Calculated results with some random noise added

## bromellite (BeO), vacancy on the O site
approximate HSE06 results
remark: some electrons of v_O(-4) may be the host's own; v_O(-4) has rearranged away from the named sites; v_O(-4) may not be converged; the host may rearrange around v_O(-4)
-2/-4 charge-state transition energy above the VBM: 8.56 eV

## wurtzite AlN, nearest-neighbour pair of the B_Al substitutional defect and interstitial N
approximate HSE06 results
association energy for B_Al(0) + N_i(-1) → B_Al–N_i(-1): 1.83 eV

## hexagonal La2O3, single La vacancy next to substitutional Al on the La site
approximate HSE06 results
remark: the host may rearrange around Al_La–v_La(0); Al_La–v_La can rearrange into a lower defect; the host may rearrange around v_La(0)
defect-pair binding energy for Al_La(0) + v_La(0) → Al_La–v_La(0): 0.37 eV

## monoclinic HfO2 [P21/c], nearest-neighbor pair of interstitial O and a Zr atom occupying a Hf site
approximate HSE06 results
+2/0 thermodynamic level (from VBM): 0.55 eV

## BN, +2 state of Ta in interstitial configuration, hexagonal, unpaired electrons: 3
approximate r2SCAN results
activation energy for migration (within the (0 0 1) plane): 1.48 eV

## diamond cubic Si, Au_Si-Na_i pair
approximate HSE06 results
binding energy (positive if they attract) (Au_Si(0) + Na_i(+1) → Au_Si–Na_i(+1)): 0.31 eV

## LiTaO3, 0 state of Pt on interstitial sites, rhombohedral
approximate HSE06 results
migration barrier (along [2 1 1]): 1.01 eV

## alpha-quartz SiO2, C in place of one O atom next to S at an O site
approximate HSE06 results
remark: C_O–S_O(-2) has rearranged away from the named sites
equilibrium binding energy at the conduction band's bottom: 1.34 eV

## C [Fd-3m], sulfur in place of one carbon atom beside substitutional phosphorus on the carbon sublattice
approximate HSE06 results
transition level above valence band (-1/-2): 5.42 eV

## 4H-SiC, F substituting for C paired with an extra, interstitial N atom
approximate HSE06 results
remark: F_C–N_i(+2) can rearrange into a lower defect; F_C–N_i can rearrange into a lower defect
+2/+1 thermodynamic level (from VBM): 0.14 eV

## rock-salt MgO, Mg vacancy
approximate HSE06 results
position of the 0/-1 level above the VBM: 0.1 eV

## β-Ga2O3, Hf_Ga substitutional defect in the first coordination shell of a single Al atom replacing Ga
approximate HSE06 results
binding energy with the Fermi level at the host's own trapped hole's level: 0.15 eV

## InGaZnO4 [P2/m], vacancy on the Zn sublattice and the N_O substitutional defect side by side, an ordered alloy
approximate HSE06 results
remark: N_O–v_Zn(+3) can rearrange into a lower defect; the host may rearrange around N_O–v_Zn(+3); N_O–v_Zn(+2) can rearrange into a lower defect; the host may rearrange around N_O–v_Zn(+2); N_O–v_Zn can rearrange into a lower defect
transition level above valence band (+3/+2): 1.71 eV

## Hf0.5Zr0.5O2 in hafnia's polar orthorhombic form, with Hf and Zr in alternate (001) planes, N on O's site next to Sc on Hf's site
approximate HSE06 results
remark: the host may rearrange around N_O–Sc_Hf(+4)
+4/+3 transition level relative to the CBM (downward): 4.65 eV

## zinc-blende GaAs, Ge_Ga–V_Ga pair, q = -2
approximate HSE06 results
long-range migration barrier (in all three dimensions): 1.76 eV

## wurtzite GaN, complex of Sc at a site normally held by Ga and an interstitial Be atom at nearest-neighbour separation
approximate HSE06 results
equilibrium binding energy at the valence band's top: 0.23 eV